At the ML-r2SCAN+rVV10 level, 1L-SnO contacted by NiAl(110) shows an unrelaxed interfacial cleavage energy of 1.15 J/m².
According to ML-r2SCAN+rVV10, orthorhombic GaBeAsTe (Pmn2₁) has a K_0 of 66 GPa.
At the ML-r2SCAN meta-GGA level, melilite-type MgBa₂Ge₂O₇ shows an effective mass of electrons of 0.43 m₀.
According to ML-r2SCAN meta-GGA, SrCu6O8 (Fm-3m) has a predicted band gap of 0.00 eV.
According to ML-r2SCAN+rVV10, triclinic Ta₂Se₃S₆ (P1̄) (remark: without LO-TO splitting) has an ω_max(Γ) of 474 cm⁻¹.
At the ML-r2SCAN meta-GGA level, an amorphous SiO₂–HfO₂ dielectric stack whose V–Ta–O interlayer contains 10.9×10¹⁴ cations per square centimetre (50% V and 50% Ta) (remark: a learned potential made the glass; this method failed a lab check; the HfO2 is largely crystalline) shows a threshold voltage shift of -0.289 V.
At the ML-r2SCAN+rVV10 level, amorphous 65.1ZnO-16.3In₂O₃-18.6SnO₂ (mol%) (remark: a learned potential made the glass) shows a mass density (ρ) of 6.25 g/cc.
According to ML-r2SCAN meta-GGA, Hf₈₆B₁₂Co₂ metallic glass (remark: a learned potential made the glass) has an energy of formation of 0.00 eV per atom.
According to ML-r2SCAN meta-GGA, a neutral Al vacancy defect in tetragonal Zn₂AlGe₂ (I4/mmm) (Al-rich chemical potentials) has a formation enthalpy of 0.26 eV.
According to ML-r2SCAN+rVV10, the orthorhombic ZnCaNI(101) surface (Pbca) has an IP of 4.51 eV.
According to ML-rev-vdW-DF2, rhombohedral Pt₄Zn₃AlBa₈ (R3m) has a predicted band gap of 0.00 eV.
According to ML-r2SCAN with HSE06's shift, amorphous 71SiO₂–19.7TiO₂–9.3Y₂O₃ (mol%) (remark: a learned potential made the glass; this method failed a lab check) has a predicted E_g (Tauc) of 4.66 eV.